# Predictions of a model fitted to DFT

## Ba5Pd4Si6 (space group Immm)
ML-r2SCAN results
remark: probably metallic, and in good metals electrons carry most of the heat
minimum lattice thermal conductivity: 0.515 W/(m K)

## Al5Sb3Se3 (space group Pmm2)
ML-r2SCAN results
largest shear thickness coupling k2: 1.5 %

## BaIn2O4 (space group Pnma), T = 300 K
ML-r2SCAN results
median speed (heat carriers): 2.70 km/s

## LuPdAl (space group Imma)
ML-r2SCAN results
volume: 18.3 Å³ per atom